Estimated by a model fitted to DFT

At the ML-estimated r²SCAN+rVV10 level, a film of I4/mmm TiGa3(112) on I-42d CdGeAs2(100) (remark: this method failed a lab check: work of separation) shows a W_sep of 1.29 J m⁻².